## Al2Be17 [R-3m]
ML-r²SCAN results
elastic constant (C12): 24 GPa

## cubic Al6 Cu1 Mn1 [Fm-3m]
ML-r²SCAN results
elastic constant (C12): 62 GPa

## monoclinic H12 Li12 Ni1 O6 [P21/c]
ML-r2SCAN+rVV10 results
elastic constant (C12): 22 GPa

## triclinic C28H28AgHf2O8 [P-1]
ML-r2SCAN+rVV10 results
elastic constant (C12): 10 GPa

## Hf28Mn2CoPt7Rh8 [P-62m]
ML-r²SCAN results
elastic constant (C12): 129 GPa

## tetragonal Ga1 Mg4 Pd5 [P4/mmm]
ML-r²SCAN results
elastic constant (C12): 102 GPa

## Na2AuIn6 [P-3m1]
ML-r²SCAN results
elastic constant (C12): 30 GPa

## tetragonal Pd3 Zn2 [P4/nmm]
ML-r²SCAN results
elastic constant (C12): 115 GPa

## cubic Cr4 O8 Sn1 [F-43m]
ML-r²SCAN results
elastic constant (C12): 124 GPa

## cubic RbNbO3
ML-r²SCAN results
elastic constant (C12): 93 GPa

## orthorhombic Pt1 S1 Se2 [Cmcm]
ML-r2SCAN+rVV10 results
elastic constant (C12): 19 GPa

## tetragonal In2 Sn1 Ti2 [P4/mbm]
ML-r²SCAN results
elastic constant (C12): 64 GPa

## tetragonal Hf1 Nd3 Sb2 [I4mm]
ML-r²SCAN results
elastic constant (C12): 59 GPa

## Sc2RhHf2 [C2/m]
ML-r²SCAN results
elastic constant (C12): 72 GPa

## orthorhombic Ag1 Mg1 P2 [Cmcm]
ML-r²SCAN results
elastic constant (C12): 53 GPa

## Bi2Mo3O12 [P21/c]
ML-r2SCAN+rVV10 results
elastic constant (C12): 36 GPa